Estimated by a model fitted to DFT

Crystal & Symmetry & System & Theory & Result \\
\hline
monoclinic HfO2 & - & Sc on Hf's site next to interstitial Cr & surrogate HSE06 & energy lowering upon pairing, Sc_Hf(-1) + Cr_i(+3) → Sc_Hf–Cr_i(+2) 1.12 eV \\
cubic GaAs & - & In occupying one Ga site with one Na atom in an interstitial position as its nearest neighbour & surrogate HSE06 & binding energy with the Fermi level at mid-gap 0.04 eV \\
alpha-Al2O3 & R-3c & C on O's site next to interstitial Cu & ML-predicted HSE06 & association energy for C_O(+2) + Cu_i(+2) → C_O–Cu_i(+4) -0.37 eV \\
argutite (GeO2) & - & nearest-neighbor pair of interstitial sodium and carbon on the oxygen site & estimated HSE06 & binding energy of the pair in charge state 0 0.64 eV \\
rutile SnO2 & P42/mnm & nearest-neighbor pair of a Fe atom at an interstitial site and a missing O atom & surrogate HSE06 & binding energy associated with v_O(+2) + Fe_i(+2) → v_O–Fe_i(+4) -1.13 eV \\
zinc-blende ZnSe & F-43m & F on Se's site next to Hf on Zn's site & estimated HSE06 & binding energy at E_F = mid-gap -0.49 eV \\
silicon & - & complex of a palladium atom occupying a silicon site and a Se_Si substitution & estimated HSE06 & binding energy (positive if they attract) (Pd_Si(0) + Se_Si(+2) → Pd_Si–Se_Si(+2)) 1.06 eV \\
β-Si3N4 & - & complex of C substituting for N and a Zn_Si substitution & estimated HSE06 & charge-neutral pair binding energy 2.07 eV \\
HfZrO4 & Pc & nearest-neighbor pair of an oxygen vacancy and calcium in place of one hafnium atom, an ordered alloy & ML-HSE06 & defect-pair binding energy for Ca_Hf(-2) + v_O(-2) → Ca_Hf–v_O(-4) -0.33 eV \\
quartz (SiO2) & P3221 & Cu interstitial directly beside Fe occupying one Si site & estimated HSE06 & stabilization energy of the pair in Fe_Si(-1) + Cu_i(-1) → Fe_Si–Cu_i(-2) -0.22 eV \\
bixbyite Sc2O3 & - & Ti on Sc's site next to interstitial Cr & ML-HSE06 & binding energy (positive if they attract) (Ti_Sc(0) + Cr_i(+1) → Ti_Sc–Cr_i(+1)) 0.7 eV \\
zinc-blende SiGe & F-43m & nearest-neighbor pair of a K atom at an interstitial site and an extra, interstitial Co atom, an ordered alloy & estimated HSE06 & binding energy (positive if they attract) (between neutral defects) 0.21 eV \\